# Properties predicted by machine learning (not calculations)

* orthorhombic MgN3Ti2 (Pnma): ML-r2SCAN ħω_p 4.25 eV
* WMo3N6 (Cmcm): ML-r²SCAN+rVV10, from the Fermi surface mean free-carrier plasma frequency ω_pl 1.30 eV
* triclinic H20N19Ru (P-1): ML-r²SCAN+rVV10 electron effective mass m* 25.7 m₀
* rhombohedral CaFe6Ga2Sb (R-3m): ML-r2SCAN predicted bandgap 0.00 eV
* orthorhombic Be2HfO4 (C222): ML-HSE06 predicted bandgap 5.39 eV
* monoclinic LaO2Rb (C2/c), neutral oxygen vacancy (VO), O-rich limit: ML-r2SCAN formation enthalpy 6.54 eV
* monoclinic ordered Y2Mg1.2Zn1.8Sn (Cm): ML-r2SCAN predicted bandgap 0.00 eV
* TiRu on CdTe(001): ML-r²SCAN with HSE06 band edges (remark: this method failed a lab check) electron barrier height 0.51 eV
* triclinic Li6N11NaNi2Si6 (P1): ML-r2SCAN electron effective mass m* 6.2 m₀
* VS2/1L-α-In2Se3 (tetrahedral In down) contact: ML-r²SCAN+rVV10 with HSE06 band edges (remark: this method failed a lab check) electron barrier height 1.28 eV
* amorphous Te58S28Ge14: ML-r²SCAN+rVV10 (remark: a learned potential made the glass) mass density (ρ) 4.72 g/cm^3
* amorphous SiO2-TiO2-Al2O3 (25.7 mol% TiO2 and 7 mol% Al2O3, balance SiO2): ML-r²SCAN with HSE06's shift (remark: a learned potential made the glass; this method failed a lab check) predicted Tauc band gap 4.68 eV
* amorphous Ge17As15Te68: an ML model of a learned potential mass density (ρ) 5.31 g/cm^3
* amorphous Ge68Ni25Na4Al3 oxide: ML-r²SCAN+rVV10 (remark: a learned potential made the glass) formation energy -1.76 eV/atom
* tetragonal Hf3In8W (I-4m2): ML-r2SCAN predicted bandgap 0.00 eV
* film of Zr (0001) on Mo (100): ML-r²SCAN+rVV10 (remark: this method failed a lab check) work of separation W_sep 4.71 J/m^2
* ZrSiTe/1L-WSSe (S side down) contact: ML-r²SCAN+rVV10 work per unit area to rigidly separate the interface 0.28 J/m^2
* trigonal Fe3La2 (P-3m1), (10-13) slab: ML-r²SCAN+rVV10 surface energy 1.01 J/m^2
* Zr2Co/Ge (100) interface: ML-r2SCAN specific interface energy γ_i -0.51 J/m^2
* film of CoPt (001) on In4Te3 (010): ML-r²SCAN+rVV10 (remark: this method failed a lab check) work of separation W_sep 1.78 J/m^2
* Ba4As2O (I4mm), (100) surface: ML-r2SCAN surface energy 0.52 J/m^2
* orthorhombic Ba2Ge3Hf2O12 (P2_12_12_1): ML-r2SCAN modulus of rigidity 43.8 GPa
* tetragonal BBr4Rb (P-42_1c): ML-HSE06 predicted bandgap 5.74 eV
* Zn3InGaN4 (P1): ML-r2SCAN modulus of rigidity 74 GPa
* Cu (Fm-3m), dilute Y solute: ML-r2SCAN solution enthalpy referenced to the pure solute element 1.07 eV
* orthorhombic Ir2PdTb2 (Immm), (001) slab: ML-r2SCAN work function φ 2.34 eV
* triclinic MoO7SnTe (P1), oxygen vacancy (VO): ML-DD-RSH-CAM (remark: further charges may be stable) (+/0) thermodynamic transition level above the valence band edge 3.77 eV
* cubic Ni6Pr3Si2 (Im-3m): ML-r2SCAN ħω_p 1.78 eV
* Ga (010) on top of MoC (10−11) (tungsten carbide structure): ML-r²SCAN+rVV10 (remark: this method failed a lab check) work of separation W_sep 2.77 J/m^2
* NaIn(IO3)4 (P21/c): ML-r²SCAN, with HSE06's ε∞ static dielectric constant ε_0 10.7
* orthorhombic Cu4Ge4U3 (Immm): ML-r2SCAN K_0 106 GPa
* Zr2Co3 (C2/m), Zr migration by the interstitial mechanism, charge: 2, path: the easiest: ML-r²SCAN on a learned potential's paths activation barrier for hopping 0.77 eV